Rough figures, taken from calculations and perturbed at random.

With approximate r2SCAN, the segregation energy per defect for a Σ5(210) grain boundary in Cu, second form, with C in hole 2 and O for its roomy atom is about -1.09 eV.
For P-3m1 BaMg2P2(0001) on Ia-3 La2O3(110), approximate r²SCAN+rVV10 with HSE06 band edges gives the conduction offset (film less substrate) as -0.47 eV.
We report the approximate r2SCAN segregation energy per defect for Σ7(123) Mo GB + V_Mo (tight site, 2× cell) as -1.3 eV.
The approximate r²SCAN with HSE06 band edges number for the electron barrier of the ZnO (0001)/Zr₂Ga interface (remark: this method failed its lab check) is about -0.14 eV.
[approximate r2SCAN] The segregation energy at the deepest site for Ru with F in solid solution (650 K) is -2.08 eV.
The short answer is that the approximate HSE06 (VASP, unrelaxed, k points: 2, spin: True) shift of the electron barrier for P for Si in plane 1 (site 3, with 6 Ti and 2 Si as neighbours) at a contact of amorphous Ti0.50Si0.50 on Si, sample 11 is -0.1 eV.
For the LaOCl/SnSe₂ vdW heterojunction (remark: this method failed a lab check: barrier for holes), the hole barrier from the lower sheet into the upper expected from approximate r²SCAN+rVV10 with HSE06 band edges is 1.7 eV.
In this work, the upper bound on the migration barrier (in all three dimensions) for Co migration by the interstitial mechanism in WSe2 (P63/mmc, bulk 2H, charge 0, unpaired electrons: 1) (remark: At the lowest form or the saddle a carrier is only weakly bound, and spreads over much of the supercell) at the approximate r2SCAN level is about 1.54 eV.
For Al₀.₂₅Ga₀.₇₅As₀.₄₃₇₅Sb₀.₅₆₂₅/AlAsSb (Sb fraction 0.5625) on a (110) InP substrate, the approximate HSE06 + spin-orbit coupling hole barrier from the first layer into the second is 0.10 eV.
Modelling Ba₃W₂O₉ (112̄3) on top of Sc₂Si₂O₇ (110) with approximate r²SCAN+rVV10 with HSE06 band edges, one finds that the conduction offset (film less substrate) is about -0.8 eV.
For N in place of As or P at the interface of In0.5Ga0.5P on GaAs(001) (1.56×10¹⁴ per cm²), the shift of the band offsets (In0.5Ga0.5P less GaAs) at the approximate r2SCAN level of theory is 0.01 eV.
With approximate r²SCAN with HSE06 band edges, the electron barrier for the ZnO (0001̄)/ScCo interface (remark: this method failed its lab check) is about 0.07 eV.
When Mg on Hf's site next to W on Hf's site in monoclinic HfO2 (P21/c) is treated with approximate r2SCAN, the transition level above valence band (0/-1) is 2.7 eV.
For a system consisting of substitutional Sn on the Al or Ga site at the Al₀.₅Ga₀.₅As/GaAs(001) heterointerface (0.78×10¹⁴ atoms/cm²), the approximate r2SCAN segregation energy (from the interior of GaAs) is 0.01 eV.
